Machine-learning estimates, not calculations

According to estimated r2SCAN+rVV10, HfIr3(111) [Pm-3m] deposited on Fe2O3(01-12) [R-3c] (remark: this method failed a lab check: work of separation) has a work of separation W_sep of 2.5 J/m².
At the estimated r2SCAN+rVV10 level, CuAl(11-2) [C2/m] deposited on LaGa2(10-12) [P6/mmm] shows a work of separation W_sep of 2.1 J/m².
According to estimated r2SCAN+rVV10, GeO2(101) [P42/mnm] deposited on Mg2Si(111) [Fm-3m] has a work of separation W_sep of 1.7 J/m².
At the estimated r2SCAN+rVV10 level, NdCd(110) [Pm-3m] deposited on CoSn2(100) [I4/mcm] shows a work of separation W_sep of 1.9 J/m².
According to estimated r2SCAN+rVV10, Fm-3m Rb2TeCl6(100) on I4/mmm OsAl2(001) has a work of separation W_sep of 0.4 J/m².
According to estimated r2SCAN+rVV10, Hf(0001) [P63/mmc] deposited on InSe(0001) [R3m] (remark: this method failed a lab check: work of separation) has a work of separation W_sep of 1.8 J/m².
According to estimated r2SCAN+rVV10, Pm-3m TiIr3(100) on Fm-3m Mg2Si(110) (remark: this method failed a lab check: work of separation) has a work of separation W_sep of 3.8 J/m².
According to estimated r2SCAN+rVV10, Ti2O(0001) [P-3m1] deposited on NbN(10-10) [P-6m2] has a work of separation W_sep of 5 J/m².
At the estimated r2SCAN+rVV10 level, the CuZn(110)–rutile-structured TiO2(100) interface (remark: this method failed a lab check: a work of adhesion's change between two substrates) shows a work of separation W_sep of 0.6 J/m².
According to estimated r2SCAN+rVV10, the Os(0001)–PtCoO2(11−20) interface (remark: this method has passed no lab check, and failed one on pairs that react) has a work of separation W_sep of 3 J/m².
According to estimated r2SCAN+rVV10, Pm-3m RuAl(110) on Pna21 BiInO3(010) (remark: this method failed a lab check: work of separation) has a work of separation W_sep of 2.2 J/m².
At the estimated r2SCAN+rVV10 level, Co2Al9(101) [P21/c] deposited on Mo3Ge(111) [Pm-3n] shows a work of separation W_sep of 4.1 J/m².
At the estimated r2SCAN+rVV10 level, PaIr3(110) [Pm-3m] deposited on InGaAs2(112) [P-4m2] [zincblende (110)] (remark: this method failed a lab check: work of separation) shows a work of separation W_sep of 3.3 J/m².
According to estimated r2SCAN+rVV10, Cu(110) [Fm-3m] deposited on HfMo2(111) [Fd-3m] has a work of separation W_sep of 3.9 J/m².
According to estimated r2SCAN+rVV10, Ca2Sn(001) [Pnma] deposited on YFeO3(100) [Pnma] has a work of separation W_sep of 2 J/m².
At the estimated r2SCAN+rVV10 level, I4/mcm Fe2B(101) on P2/c GdTaO4(010) (remark: this method failed a lab check: work of separation) shows a work of separation W_sep of 1.2 J/m².
At the estimated r2SCAN+rVV10 level, Hf5Ge3(10-10) [P63/mcm] deposited on SrY2O4(001) [Pnma] (remark: this method failed a lab check: work of separation) shows a work of separation W_sep of 2.1 J/m².
According to estimated r2SCAN+rVV10, Ti2GaC(10-10) [P63/mmc] deposited on ScVO4(100) [I41/amd] (remark: this method failed a lab check: work of separation) has a work of separation W_sep of 1.2 J/m².
According to estimated r2SCAN+rVV10, PdCoO2(01-12) [R-3m] deposited on Ge(110) [Fd-3m] (remark: this method failed a lab check: work of separation) has a work of separation W_sep of 1.6 J/m².
According to estimated r2SCAN+rVV10, FeNi3(111) [Pm-3m] deposited on BN(100) [F-43m] (remark: this method failed a lab check: work of separation) has a work of separation W_sep of 2.8 J/m².
At the estimated r2SCAN+rVV10 level, TaN(11-20) [P-62m] deposited on LuNiSb(100) [F-43m] (remark: this method failed a lab check: work of separation) shows a work of separation W_sep of 2.5 J/m².
At the estimated r2SCAN+rVV10 level, Nb4N5(001) [I4/m] deposited on K2PdCl4(001) [P4/mmm] (remark: this method failed a lab check: work of separation) shows a work of separation W_sep of 1 J/m².
According to estimated r2SCAN+rVV10, TbMg(100) [Pm-3m] deposited on Si(110) [Fd-3m] (remark: this method failed a lab check: work of separation) has a work of separation W_sep of 3.1 J/m².
At the estimated r2SCAN+rVV10 level, Pd3S(001) [Cmcm] deposited on ErMg(100) [Pm-3m] shows a work of separation W_sep of 4.4 J/m².